Compound & Symmetry & Case & Theory & Remark & Result \\
\hline
KAc$_4$TaCN$_7$ & P$\bar{4}$m2 & - & ML-DFT-HSE06 & - & estimated electronic band gap 0.00 eV \\
SrZr$_{0.75}$Sn$_{0.25}$O$_3$/PbHfO$_3$ on a (001) KNbO$_3$ substrate & - & - & an ML model of a dielectric-dependent hybrid + SOC & this method failed a lab check & barrier height for holes going from SrZr$_{0.75}$Sn$_{0.25}$O$_3$ to PbHfO$_3$ -1.27 eV \\
KNiSbO$_4$ & Imma & (121) slab & an ML model of the study of adsorption in HSE06 (starting from r2SCAN's structures) & - & O adsorption energy (HSE06) 2.38 eV \\
amorphous SiO2/HfO2 with an oxide layer of 75% Sn and 25% Mg & - & - & ML-DFT-r2SCAN & a learned potential made the glass; this method failed a lab check; the HfO2 is largely crystalline & gate threshold voltage shift -0.097 V \\
RhSi (111)/BeS (110) interface, lattice match 2 & - & - & ML-r2SCAN+rVV10 with HSE06 band edges & this method failed a lab check & Φ$_{Bn}$ 1.86 eV \\
VIr$_3$Pt$_6$WAu$_3$ & Pmn2$_1$ & - & ML-DFT-r2SCAN & - & bulk modulus 249 GPa \\
KTa$_{0.5}$Nb$_{0.5}$O$_3$/La$_{0.5}$Y$_{0.5}$Al$_{0.5}$Sc$_{0.5}$O$_3$ on a (001) SrTiO$_3$ substrate & - & - & an ML model of a dielectric-dependent hybrid + SOC & this method failed a lab check & barrier height for electrons going from KTa$_{0.5}$Nb$_{0.5}$O$_3$ to La$_{0.5}$Y$_{0.5}$Al$_{0.5}$Sc$_{0.5}$O$_3$ 3.32 eV \\
amorphous Se90Sc10 oxide & - & - & ML-DFT-r2SCAN & a learned potential made the glass & formation energy E$_f$ -1.62 eV per atom \\
NaRu$_6$Si$_4$ & P$\bar{6}$m2 & - & ML-DFT (LDA) & - & elastic shear modulus 101 GPa \\
Be$_4$Nb$_8$GaSi$_4$ & P4$_2$/mmc & - & ML-DFT-r2SCAN & - & formation enthalpy -0.48 eV per atom \\
amorphous 63.1HfO$_2$-19Al$_2$O$_3$-17.9TiO$_2$ (mol%) & - & - & ML-r2SCAN+rVV10 & a learned potential made the glass & ΔE$_f$ -3.52 eV per atom \\
RuAl (110) on a Bi$_2$O$_3$ (010) (bismite type) substrate & - & - & ML-r2SCAN+rVV10 & this method failed a lab check & work of interfacial separation per unit area 1.18 J/m2 \\
Al2C3N6 & R-3c & (10-14) surface & ML-DFT-r2SCAN & - & E$_{surf}$ 0.56 J/m2 \\
copper (Cu) & - & dilute Al dopant & ML-DFT-r2SCAN & - & impurity solution energy relative to its pure element -0.76 eV \\
La$_6$Al$_3$Ni$_2$Hg$_2$Se$_7$ & Pm & - & ML-r2SCAN+rVV10 & - & elastic shear modulus 32.4 GPa \\
RbSn$_4$O$_4$N$_3$H$_2$ & P1 & - & ML-DFT-r2SCAN & - & estimated electronic band gap 2.14 eV \\
Sr$_2$MnZrO$_6$ & I4/m & absolute temperature 300 K & ML-r2SCAN+U & - & phonon thermal conductivity of the isotopically pure crystal 3.9 W/m-K \\
1L PtTe$_2$/Cr (110) interface & - & - & ML-r2SCAN+rVV10 & - & work per unit area to rigidly separate the interface 2.00 J/m2 \\
LaTiVN$_4$ & P2$_1$/c & Mo on the vanadium site & ML-DD-RSH-CAM & further charges may be stable & E(1+/0) - E$_{VBM}$ 2.33 eV \\
a-Si$_{15}$S$_{43}$Te$_{42}$ & - & - & ML-r2SCAN with HSE06's shift & a learned potential made the glass; this method failed a lab check & estimated band gap energy by the Tauc method 0.81 eV \\
ordered Ga$_{0.875}$Al$_{0.125}$P & F$\bar{4}$3m & Rh on the Ga site & ML-r2SCAN with HSE06 band edges & further charges may be stable & E(0/1−) - E$_{VBM}$ 1.21 eV \\
GaAs/In0.4375Al0.5625As0.1875P0.8125 on GaAs(110) & - & - & ML-HSE06 + SOC & this method failed a lab check & barrier height for electrons going from GaAs to In$_{0.4375}$Al$_{0.5625}$As$_{0.1875}$P$_{0.8125}$ 0.11 eV \\
amorphous Si82Cu18 oxide & - & - & ML-r2SCAN+rVV10 & a learned potential made the glass & ΔE$_f$ -2.77 eV per atom \\
TaIr3 on BP(001) & - & - & ML-DFT-r2SCAN & - & interface energy 1.85 J/m2 \\